Formula	Symmetry	System	Functional	Work function φ [eV]
HfZr2C	Cmmm	(130) surface	ML-r²SCAN	3.7